A fitted model's guesses for possibly hypothetical materials (not calculations):

At the ML-hybrid DFT (HSE06) level, ordered VFeSi0.75Ge0.25O6 [P-1] shows an electronic permittivity of 3.69.
According to ML-DFT (r2SCAN), C15H15NO4 [P-1] has an electronic permittivity by r2SCAN of 2.95.